Approximate values from a learned model for materials that may not exist (not calculations)

Q: What does ML-DFT-r2SCAN give for the (10-11) surface of Sr₂RuPbSe₆ (space group R-3)?
A: The workfunction is 4.68 eV.

Q: What does ML-DFT-r2SCAN give for the (0001) surface of BaAg₃Al₅ (space group P3m1)?
A: The workfunction is 2.12 eV.

Q: What does ML-DFT-r2SCAN give for the (1 0 0) surface of Sr₄FeCu₁₆Si₃ (space group Cmmm)?
A: The workfunction is 3.51 eV.

Q: What does ML-DFT-r2SCAN give for the (10-11) surface of Sr₂Au₆Ge₃ (space group R-3c)?
A: The workfunction is 3.77 eV.